Formula; Symmetry; Functional; Mean lattice thermal conductivity with one isotope of each element at 300 K by the Boltzmann equation in r2SCAN [W/(m K)]
C7H5NdO7S; P-1, #2; ML-r2SCAN+rVV10; 1.92